Task: estimate the ML-r2SCAN result for Re4SiGe3PdAu3 (P-4m2).
Answer: ε″ (interband, 1.25 eV) 22.8

Q: What does ML-r2SCAN give for Fe₂CoCuO (P4/mmm, No. 123)?
A: The dielectric loss factor ε″ at 633 nm wavelength is 17.1.

Task: estimate the ML-r2SCAN result for Y₄Nb₁₃Al₃Pt (P4̄, No. 81).
Answer: −ε′/ε″ (633 nm) 0.18

Task: estimate the ML-r2SCAN result for Mn2TaSi (P4/mmm).
Answer: DOS(E_F) 0.510 per eV per atom

Q: What does ML-r²SCAN+rVV10 shifted to the HSE06 gap give for NaLi₄Sc₂AgBr₁₂ (R3, No. 146)?
A: The c-axis refractive index at 589 nm is 1.93.

Q: What does ML-r²SCAN+rVV10 with HSE06 band edges give for Fm-3m YB12(110) on C2/m Sc2Si2O7(010) (remark: this method failed a lab check)?
A: The hole injection barrier is 4.66 eV.

Task: estimate the ML-r²SCAN+rVV10 result for V(110) on top of SrO-terminated cubic perovskite-type SrTiO₃(001).
Answer: vertical distance across the interface 2.21 angstrom

Task: estimate the ML-r2SCAN result for ZnPdPt₃Au₃ (I4/mmm, No. 139).
Answer: single-crystal elastic constant C12 156 GPa